Machine-learning estimates, not calculations

| crystal | theory | remark | work per unit area to separate the interface into two free surfaces [J/m²] |
|---|---|---|---|
| TiRu (100)/LuPd (111) junction | ML-estimated r²SCAN+rVV10 | - | 3.6 |
| CrO2 (110)/MgF2 (101) junction | ML-estimated r²SCAN+rVV10 | this method failed a lab check: work of separation | 0.9 |
| YB12 (111)/Te2O5 (100) junction | ML-estimated r²SCAN+rVV10 | this method failed a lab check: work of separation | 2.5 |
| P63mc GaN(10-10) on C2/m GaTe(20-1) | ML-estimated r²SCAN+rVV10 | - | 0.3 |